Properties predicted by machine learning for known or invented materials:

When hexagonal LuLa4Ge3Si7 (space group P-6m2, No. 187) is calculated with ML-r2SCAN meta-GGA, the volume is 22.0 Å³ per atom. When monoclinic Bi2O2(C4O4) (space group C2/m, No. 12) is calculated with ML-r2SCAN+rVV10 shifted to the HSE06 gap, the onset of direct absorption at 10 per μm is 4.18 eV. We ran ML-r2SCAN meta-GGA on rhombohedral Y2ScVO6 (space group R3, No. 146) (temp. 300 K) and found that its four phonon percent of heat carrying phonons scattering is 4.33. We ran ML-r2SCAN meta-GGA on tetragonal Co2PdAl3 (space group P4/mmm, No. 123) and found that its mean interband ε2 from 800 to 2500 nm is 20.3. When monoclinic Ra8H4C5Br12O6 (space group Pc, No. 7) is calculated with ML-r2SCAN+rVV10 and r2SCAN, the largest shear thickness coupling k2 is 1.5 %. We ran ML-r2SCAN meta-GGA on cubic Zr2Ru6C (space group Fm-3m, No. 225) and found that its lowest plasmon is 11.2 eV. We ran ML-r2SCAN with HSE06 band edges on Zr substituting for Sc in monoclinic ScTaO4 (space group P2/c, No. 13) (remark: further charges may be stable) and found that its transition level below conduction band (+1/0) is 0.65 eV. We ran ML-r2SCAN meta-GGA on orthorhombic Pb2OBrF (space group Cmme, No. 67) and found that its predicted least direct gap with spin-orbit coupling is 2.71 eV. When orthorhombic CsP (space group P2_12_12_1, No. 19) is calculated with ML-r2SCAN meta-GGA, the hole polaron mass is 1.95 m_e. When Li3BN2 (space group I41/amd) is calculated with ML-r2SCAN + spin-orbit coupling, the conduction spin splitting coefficient α is 0.0000 eV Å. We ran ML-r2SCAN+U+rVV10 on NaTl2F15 (space group P21) and found that its vibrational free energy (50 K) is 47.5 meV/atom. When hexagonal Ba6NiIn2 (space group P-62m, No. 189) is calculated with ML-r2SCAN meta-GGA, the density is 4.83 g/cm³.